To the reader: each result here is what a machine-learned model estimates the named functional would give, not a calculation or measurement. Some random noise has been added.

We report the estimated HSE06 pairwise binding energy for a pair of adjacent defects in hexagonal La2O3 comprising an interstitial Ag atom and a single Sc atom replacing La (remark: all defects neutral) as 0.9 eV.
The estimated HSE06 prediction for the association energy (energy released on pairing, with all species neutral) of crystalline InGaZnO4, with Ga and Zn ordered in rows containing As on the Zn sublattice and one H atom in an interstitial position as nearest neighbours is about 1.1 eV.
Q: What is the estimated HSE06 neutral-state binding energy for the Te-on-O substitution next to Br occupying one O site in bixbyite Sc2O3? A: -0.1 eV.
The association energy (energy released on pairing, with all species neutral) for the Li-on-Zr substitution directly beside the Ni_i defect in zircon, ZrSiO4, according to estimated HSE06, is 7.9 eV.
In the estimated HSE06 description of monolayer MoSe2 containing an adsorbed O atom and the Nb adatom as nearest neighbours, the neutral complex binding energy is about 3.31 eV.
